Machine-learning estimates, not calculations

estimated HSE predicts that Fe diffusing interstitially in silicon carbide [F-43m, #216] (3C, 1+ charge state) has a migration barrier of 2.55 eV.